These calculated values have been blurred a little, so none is exact

germanium, interstitial F atom complexed with an interstitial F atom (Fᵢ–Fᵢ) by approximate HSE06 => binding energy (positive if they attract) (F_i(-1) + F_i(-1) → F_i–F_i(-2)) -0.71 eV
monoclinic hafnium oxide, Mg dopant on a Hf site complexed with a S dopant on an O site (Mg_{Hf}–S_{O}) by approximate HSE06 (remark: Mg_Hf–S_O(+6) may not be converged; the host may rearrange around S_O(+6); S_O(+6) may not be converged) => binding energy (positive if they attract) (Mg_Hf(0) + S_O(+6) → Mg_Hf–S_O(+6)) 3.85 eV
IGZO (P2/m), Al dopant on a Ga site complexed with a Zn-site vacancy (Al_{Ga}–V_{Zn}), an ordered alloy by approximate HSE06 (remark: the host may rearrange around Al_Ga–v_Zn(+1); a lower state of Al_Ga–v_Zn(+1) may be missing; Al_Ga–v_Zn can rearrange into a lower defect; the host may rearrange around v_Zn(+1); a lower state of v_Zn(+1) may be missing) => binding energy (positive if they attract) (Fermi level at the valence band's top) 0.12 eV
alpha-quartz SiO2 (P3221), C on Si's site next to interstitial Li by approximate HSE06 (remark: C_Si–Li_i can rearrange into a lower defect; the host may rearrange around Li_i(-1)) => binding energy (positive if they attract) (C_Si(0) + Li_i(-1) → C_Si–Li_i(-1)) 1.46 eV